Estimated by a model fitted to DFT

formula  space group  case  method  remark  result
Si  -  pair made of an interstitial vanadium atom and an interstitial nitrogen atom  ML-estimated HSE06  -  association energy (energy cost of separating the pair) for N(i)⁰ + vanadium(i)⁺¹ -> (N(i)–vanadium(i))⁺¹ 2.13 eV
monoclinic Ga2O3  -  fluorine–aluminum defect pair (F(i)–Al(Ga))  ML-predicted HSE06  -  association energy (energy cost of separating the pair) for Al(Ga)⁰ + F(i)⁰ -> (Al(Ga)–F(i))⁰ 0.12 eV
GaN  -  zinc–sodium defect pair (Zn(Ga)–Na(Ga))  ML-HSE06  shallow levels aren't counted  (0/-1) thermodynamic transition level above the valence band edge 0.83 eV
bixbyite In2O3  Ia-3, No. 206  manganese–vacancy defect pair (Mn(i)–V(O))  surrogate HSE06  shallow levels aren't counted  (+4/+3) thermodynamic transition level above the valence band edge 1.17 eV
Ge  -  antimony–palladium defect pair (Sb(Ge)–Pd(Ge))  ML-HSE06  -  association energy (energy cost of separating the pair) for Pd(Ge)⁰ + Sb(Ge)⁺¹ -> (Pd(Ge)–Sb(Ge))⁺¹ 0.27 eV
α-Al2O3  R-3c  Cd on Al's site next to Zn on Al's site  surrogate HSE06  shallow levels aren't counted  (+1/0) thermodynamic transition level above the valence band edge 0.52 eV
baddeleyite-type HfO2  -  tungsten–titanium defect pair (W(Hf)–Ti(Hf))  ML-HSE06  shallow levels aren't counted  (-2/-3) thermodynamic transition level above the valence band edge 5.55 eV
GaAs  -  titanium–strontium defect pair (Ti(Ga)–Sr(Ga))  surrogate HSE06  -  association energy (energy cost of separating the pair) for Sr(Ga)⁻¹ + Ti(Ga)⁺¹ -> (Sr(Ga)–Ti(Ga))⁰ 0.47 eV
InGaZnO4  P2/m  Al on Ga's site next to interstitial Mn, an ordered alloy  ML-estimated HSE06  -  association energy (energy cost of separating the pair) for Fermi energy at the valence band edge 0.02 eV
AlN  -  nitrogen–lanthanum defect pair (N(i)–La(Al))  estimated HSE06  shallow levels aren't counted  (-1/-3) thermodynamic transition level above the valence band edge 4.85 eV
InP  -  beryllium–fluorine defect pair (Be(i)–F(P))  estimated HSE06  shallow levels aren't counted  (+1/0) thermodynamic transition level below the conduction band edge 0.16 eV
3C-SiC  F-43m  S on C's site next to interstitial Li  estimated HSE06  -  association energy (energy cost of separating the pair) for Fermi energy at the valence band edge -0.96 eV
ZnO  -  cadmium–carbon defect pair (Cd(Zn)–C(Zn))  estimated HSE06  shallow levels aren't counted  (+2/0) thermodynamic transition level below the conduction band edge 0.29 eV
CuAu-I ordered InGaAs2  P-4m2, No. 115  cadmium–silver defect pair (Cd(Ga)–Ag(In)), an ordered alloy  ML-estimated HSE06  -  association energy (energy cost of separating the pair) for Ag(In)⁰ + Cd(Ga)⁻¹ + h⁺ -> (Ag(In)–Cd(Ga))⁰ 0.15 eV
cuprite Cu2O  Pn-3m, No. 224  migration of the cobalt interstitial, charge state +3  surrogate HSE06  -  migration barrier 0.96 eV
tungstenite (WS2)  P63/mmc, No. 194  fluorine–rhenium defect pair (F(i)–Re(W))  estimated HSE06  -  association energy (energy cost of separating the pair) for Fermi energy at mid-gap 0.4 eV